Approximate values from a learned model for known or invented materials (not simulated directly):

ML-r2SCAN predicts that the interface between largely disordered W3La and HfSiO4 (remark: a learned potential made the glass) has an unrelaxed work of adhesion of 2.71 J/m2.
ML-r2SCAN+rVV10 predicts that rhombohedral ZrCl2(0001) deposited on zinc-blende ZnTe(110) (remark: this method failed a lab check) has a work of separation of 0.15 J/m2.
ML-r2SCAN+rVV10 predicts that amorphous As14Si30Te32Se24 (remark: a learned potential made the glass) has a Young's modulus of 17.9 GPa.
an ML model of a dielectric-dependent hybrid+SOC gives the interface of β-Ga2O3 with β-Al0.75In0.5Ga0.75O3, strained to β-Al0.5Ga1.5O3 (−201) (remark: this method failed a lab check) a conduction band offset Ec(β-Al0.75In0.5Ga0.75O3) − Ec(β-Ga2O3) of 0.15 eV.